Surrogate-model predictions for materials that may not exist (not first-principles results)

ML-DD-RSH-CAM with spin-orbit coupling run on As2P2Te (space group P2_1/c) finished: predicted band-gap energy = 1.28 eV